CaBeH<sub>4</sub> (Cmc2<sub>1</sub>) was studied in ML-DFT-r2SCAN, where its ε(0) equals 10.8.
Within ML-r2SCAN+U and HSE06, Rb3U2Ge2O11 (P21/c) is found to have an ε(0) of 10.2.
Within ML-DFT-r2SCAN, GdBeB<sub>3</sub>W<sub>6</sub>O<sub>18</sub> (P1) is found to have an ε(0) of 11.4.
Within ML-r2SCAN+rVV10 and HSE06, TbC2O2N2H10Br2 (P-1, #2) is found to have an ε(0) of 5.69.
Within ML-r2SCAN and r2SCAN+rVV10, Ba<sub>5</sub>P<sub>2</sub>O<sub>2</sub> (Ima2) is found to have an ε(0) of 20.9.
RbFeRu<sub>2</sub>O<sub>8</sub> (C2/m) was studied in ML-r2SCAN+U and HSE06, where its ε(0) equals 9.8.
Within ML-r2SCAN and r2SCAN+rVV10, Sr<sub>2</sub>CaSe<sub>3</sub> (P-3m1) is found to have an ε(0) of 10.4.
Within ML-r2SCAN and HSE06, Pa<sub>2</sub>CdCu<sub>4</sub>As<sub>4</sub>O<sub>20</sub> (Cc) is found to have an ε(0) of 12.6.
Within ML-DFT-r2SCAN, CaYCuS<sub>3</sub> (P2<sub>1</sub>/m) is found to have an ε(0) of 14.2.
BaScHfSbSe<sub>6</sub> (Pc) was studied in ML-HSEsol, where its ε(0) equals 26.2.
CsTlSn<sub>2</sub>S<sub>3</sub> (C2) was studied in ML-r2SCANh, where its ε(0) equals 16.1.
Within ML-r2SCAN+U, with HSE06's ε∞, CrSbPO<sub>6</sub> (P4<sub>2</sub>/mnm) is found to have an ε(0) of 10.9.
Within ML-r2SCAN+rVV10, ScSbS<sub>3</sub> (Pnma) is found to have an ε(0) of 25.1.
Within ML-r2SCAN and r2SCAN+rVV10, MgSc<sub>9</sub>Ag<sub>7</sub>Se<sub>4</sub>S<sub>14</sub> (C2/c) is found to have an ε(0) of 20.0.
Within ML-PBEsol+U, Li5NbO4 (P63/mmc) is found to have an ε(0) of 13.6.
Within ML-DFT-r2SCAN, LiMgGaP<sub>2</sub> (I-4) is found to have an ε(0) of 11.8.
Li<sub>3</sub>AuO<sub>2</sub> (P4<sub>2</sub>/mnm) was studied in ML-DFT-r2SCAN, where its ε(0) equals 8.9.
CrVO<sub>2</sub>Cl<sub>2</sub> (Pmm2) was studied in ML-r2SCAN+U and HSE06, where its ε(0) equals 7.4.
Within ML-DFT-r2SCAN, PbGa<sub>2</sub>O<sub>4</sub> (Pnma) is found to have an ε(0) of 35.8.
Ag<sub>2</sub>Ce<sub>4</sub>O<sub>9</sub> (C2/m) was studied in ML-DFT-r2SCAN, where its ε(0) equals 20.2.
Within ML-DFT-r2SCAN, La<sub>3</sub>GeN<sub>4</sub>F (Pnma) is found to have an ε(0) of 31.0.
AgCuCdSiTe<sub>4</sub> (I-4) was studied in ML-r2SCAN and r2SCAN+rVV10, where its ε(0) equals 12.4.
Within ML-r2SCAN and r2SCAN+rVV10, Ge<sub>2</sub>SeS (R3m) is found to have an ε(0) of 11.9.
calcium selenate (P2<sub>1</sub>/c) was studied in ML-DFT-HSE06, where its ε(0) equals 9.5.